Approximate values from a learned model for materials that may not exist.

compound, symmetry, theory, "ħω_p,min [eV]"
Ag3O2F2, No. 12, ML-r2SCAN meta-GGA, 0.56